Estimated by a model fitted to DFT

Crystal, Method, Work of separation [J/m²]
cubic ZrMo2(110) on a fcc Pb(111) substrate, ML-estimated r2SCAN+rVV10, 2.55